formula	symmetry	theory	workfunction [eV]
La5PdSe4(116) surface	I4/mmm	ML-r²SCAN+rVV10	2.6